Estimates for ideal, clean interfaces

Task: estimate the ML-predicted r2SCAN+rVV10 result for full-Heusler Co2MnAl(100)/hexagonal Ti(10-11).
Answer: work of separation per unit area 5 J/m^2